1. monolayer HfS2 on Os(10-10): ML-r2SCAN+rVV10 unrelaxed separation energy per unit area 1.88 J m⁻²
2. Ti(0001) contact to 1L-MoS2: ML-r2SCAN+rVV10 unrelaxed separation energy per unit area 2.98 J m⁻²